Estimates, from a fitted model

# ML-estimated thermal conductivity [W/(m K)]; ML-estimated Young's modulus [GPa]; ML-estimated melting point [kelvin]; ML-estimated compression modulus [GPa]; ML-estimated coefficient of linear thermal expansion [10⁻⁶/K]
Ca3Li3AlPAs3, 2.49 82 1500 48.2 15
Sr3CoPtO6, 1.87 149 1900 133 13
CuSbSCl2, 0.95 43.7 660 35.3 16
Al2Mg3Si3S12, 1.66 83 1200 64 10
Cu3NbS3.74Se0.26, 3.31 63 1400 43.9 11
perovskite ErGaO3, 5.6 242 2100 194 9
K4PtBr8, 0.57 16.1 730 12.7 43
F4LiLu0.14Y0.86, 4.71 92 1100 82 12